Estimates, from a fitted model

ML-estimated Debye θ [K]
Ca0.235Yb0.705Mn4Sb12.07, 240
scandium sesquiselenide (Sc<sub>2</sub>Se<sub>3</sub>), 300
Mn3Pt5, 300
F-43m SnBi, 140
IrSb, 260
tungsten dichloride (WCl<sub>2</sub>), 150
Nb<sub>3.65</sub>Ni<sub>9.35</sub>, 420
Ca3GaAs3, 300
As<sub>4</sub>Be<sub>2</sub>SiSn, 390
GdNaSe<sub>2</sub>, 230
Bi<sub>2</sub>Cr<sub>2</sub>Si, 190
Mo<sub>4</sub>Ga<sub>18.83</sub>S<sub>2.17</sub> (#87), 290
FeNbO, 480
Y3VO5(OH)3, 480
LaOSe, 290
Cu<sub>2</sub>SSe<sub>2</sub>Tl<sub>2</sub>, 160
H<sub>5</sub>LiMo<sub>4</sub>O<sub>6</sub>, 410
Bi<sub>2</sub>Fe<sub>2</sub>O<sub>4</sub>Se<sub>2</sub>Y, 250
Er<sub>0.9</sub>Sc<sub>0.1</sub>MnGe, 320
GaLa, 250
Zr0.5Ni2Sn2.5, 300
Dy<sub>2</sub>O<sub>7</sub>Zr<sub>2</sub> (#227), 510
Ir<sub>0.7</sub>Os<sub>0.3</sub>, 430
ErGaSn, 250
Ba<sub>0.6</sub>Ca<sub>1.4</sub>YCu<sub>3</sub>O<sub>6.85</sub>, 450
Ca<sub>0.9</sub>Ba<sub>0.1</sub>, 210
Sr<sub>0.95</sub>Nd<sub>0.05</sub>Co<sub>2</sub>Al<sub>9</sub> (#191), 470
platinum monohydride (PtH), 260
Co<sub>2</sub>Al<sub>20.1</sub>Si<sub>0.1</sub>, 490
BaGaSb, 210
CoHoSb (#216), 280
GeO<sub>2</sub>Zn, 330